All results below come from a machine-learned surrogate that estimates what the named method would give; none is a calculation or measurement. Some random noise has been added.

We consider Bi(0001) on baddeleyite-type ZrO2(001) with Al impurities at 7.5e14 cm⁻² trapped beneath the film (remark: this method failed a lab check: a work of adhesion's change between two substrates), for which the ML-predicted r2SCAN+rVV10 work of separation after relaxation is 0.9 J/m².
The predicted incremental binding energy (separate cluster and interstitial minus the combined complex, all neutral) for the defect in Ge made by adding Zn at an interstitial site to the vacancy-dopant cluster AsV, using ML-predicted HSE06, is 4.8 eV.
The ML-predicted HSE06 number for the defect-pair binding energy of a defect pair in monolayer MoTe2 with an added Nb atom on top of the layer next to an extra O atom on the monolayer (remark: all defects neutral) is 1.59 eV.
Result for a film of W(110) on rock salt-type TiC(110) with an amount of C equivalent to 3/4 ML at the interface (remark: this method has passed no lab check, and failed one on pairs that react), ML-predicted r2SCAN+rVV10 level, work of separation (relaxed, with the impurity staying on whichever surface gives the lower energy): 3.7 J/m2.
The table lists the ML-predicted r2SCAN segregation energy (dopant energy at the best interface site minus that inside the semiconductor) for the Na_i defect at the interface of Yb3Si5 on SiGe(001) (remark: an idealized interface) as 0.2 eV.
In the case of the Mg(0001)-on-YOF(0001) (rhombohedral oxyfluoride structure) interface carrying O impurities at 6.9e14 cm⁻² (remark: not checked against measurements), the relaxed separation work from ML-predicted r2SCAN is about 0.71 J/m².
